At the ML-DFT (r2SCAN) level, Mg4Nb7O24Sb [C2/m] (remark: without LO-TO splitting) shows a highest zone-center phonon frequency of 904 cm-1.

According to ML-r2SCAN+rVV10, LaAgP2Se6 in bilayer form (remark: this method failed a lab check) has a work of separation of 0.261 J/m².

According to ML-DFT (r2SCAN), AlPbSSb [P-1] has a static dielectric constant of 19.6.

According to ML-DFT (r2SCAN), the (10-14) facet of AlLaO3 [R-3c] has an ionization energy of 6.52 eV.

According to ML-HSE06 with spin–orbit coupling, the Mg0.1875Zn0.8125O/Mg0.125Cd0.25Zn0.625O interface grown on Cd0.25Zn0.75O(0001) (remark: this method failed a lab check) has an electron barrier from the first layer into the second of -0.60 eV.

At the ML-r2SCAN+rVV10 level, MAX-phase Ti2GaN(0001)/PbFCl-type LaSF(001), fit 2 (remark: this method failed a lab check) shows a work of separation of 2.34 J/m².

At the ML-r2SCAN+rVV10 with HSE06 band edges level, tetragonal SnO2(100) covered by body-centered cubic Nb(100) (remark: this method failed a lab check) shows an electron barrier of -0.58 eV.

According to ML-r2SCAN+rVV10 with HSE06 band edges, cubic Mg3P2(110) covered by hexagonal MoP(10-10) (remark: this method failed a lab check) has an electron barrier of 0.45 eV.

At the ML-hybrid DFT (HSE06) level, a Sc self-interstitial (Sc_i) in ordered Cs1.8K1.2ScAs2 [Ibam] (remark: further charges may be stable) shows a transition level above valence band (+1/0) of 1.50 eV.

At the ML-r2SCAN+rVV10 with HSE06 band edges level, monoclinic As2Se3(010) covered by monoclinic TaSe3(001) (remark: this method failed a lab check) shows an electron barrier of 1.38 eV.

At the ML-DFT (r2SCAN) level, Hg dissolved in Au at 400 K shows a free energy of segregation to grain boundaries of -0.28 eV.

According to ML-DFT-PBEsol, the (113) facet of Co15CrMn2Pt12 [C2/m] has a surface energy of 2.22 J/m2.

According to ML-r2SCAN+rVV10, Si0.51Te0.34In0.15 glass (remark: a learned potential made the glass) has a density of 4.42 g/cm³.

According to ML-DFT (r2SCAN), La4Hf3O12 [R-3] (at 300 K) has an isotopically pure lattice thermal conductivity of 2.91 W/(m K).

According to ML-r2SCAN+rVV10 with HSE06 band edges, a Mg(10-10) contact to ML PdS2 (remark: this method failed a lab check) has an electron barrier of 0.62 eV.

According to ML-r2SCAN+rVV10, In0.41Se0.38Ge0.21 glass (remark: a learned potential made the glass) has a Young's modulus of 39.6 GPa.

At the ML-HSE06 with spin–orbit coupling level, the GaN/Mg0.375Zn0.625O interface grown on GaN(0001) (remark: this method failed a lab check) shows a hole barrier from the first layer into the second of 0.26 eV.

According to ML-r2SCAN+rVV10 with HSE06 band edges, cubic BP(110) covered by monoclinic Pt5Se4(001) (remark: this method failed a lab check) has an electron barrier of 1.27 eV.

At the ML-DFT (r2SCAN) level, the (10-17) facet of calcite-type CNiO3 (from the bulk band edges) shows an ionization energy of 7.16 eV.

At the ML-r2SCAN with hybrid band edges level, an a-TaO1.52N0.65/In2AsP stack (remark: a learned potential made the glass; this method failed a lab check) shows an electron barrier of 1.65 eV.

At the ML-r2SCAN with HSE06's shift level, Ge0.51As0.33Lu0.16 glass (remark: a learned potential made the glass; this method failed a lab check) shows a predicted Tauc gap of 1.01 eV.

According to an ML model of the study of a defect (r2SCAN, against HSE06's band edges, with one trapped carrier's self-interaction removed), the Na interstitial (Na_i) in CaO3Zr [Pnma] (remark: further charges may be stable) has a defect's formation energy in mid-gap, under the growth that favours it of 1.16 eV.

At the ML-DFT (r2SCAN) level, AlIrTa [Cmcm] shows a plasma frequency of 4.51 eV.

At the ML-hybrid DFT (HSE06) level, substitutional N on the O site (NO) in double perovskite La2O6PtZn (remark: further charges may be stable) shows a transition level above valence band (0/-1) of 1.58 eV.

According to ML-r2SCAN+U, BaV4F12 [I4/mmm] has a formation energy of -3.32 eV/atom.

According to ML-hybrid DFT (HSE06), interstitial O in Y2TaO5 [Pnma] (remark: further charges may be stable) has a transition level above valence band (+1/0) of 0.10 eV.

At the ML-r2SCAN with hybrid band edges level, an a-Si0.7Zr0.3O2/SiGe3 stack (remark: a learned potential made the glass; this method failed a lab check) shows an electron barrier of 3.19 eV.

At the ML-DFT (r2SCAN) level, the ZnTe(110)/IrGe interface shows an interface energy of 1.11 J/m².

According to ML-r2SCAN+rVV10, Br4ORbTi [C2] has a formation energy of -1.79 eV/atom.

At the ML-DD-RSH-CAM with spin-orbit coupling level, AlBSe4Zn [I-4] shows a predicted band gap of 3.74 eV.

According to ML-r2SCAN+rVV10, S0.66Sb0.21In0.13 glass (remark: a learned potential made the glass) has a Young's modulus of 25.1 GPa.

At the ML-DFT (r2SCAN) level, the (20-1) facet of Al2B5CaGe2Zn3 [C2/m] shows a surface energy of 1.14 J/m2.